In(101) on LaScO3(100) (orthorhombic perovskite structure) by ML-r²SCAN+rVV10 with HSE06 band edges -> n-type Schottky barrier height 2.09 eV
hexagonal ZnSe (zinc selenide) (P6_3mc), diffusion of interstitial zinc, ion charge: 2, path: the easiest by ML-r²SCAN on a learned potential's paths -> migration energy 0.48 eV
Li2FeF4 (Cmmm), at 300 K by ML-r²SCAN+U -> isotope-pure lattice thermal conductivity (LTC) 3.24 W/(m K)
amorphous Ga0.7Al0.3O0.91N0.39 on monolayer MoS2 by ML-r²SCAN with hybrid band edges (remark: a learned potential made the glass; this method failed a lab check) -> conduction band lineup (Ga0.7Al0.3O0.91N0.39 measured from MoS2) 0.66 eV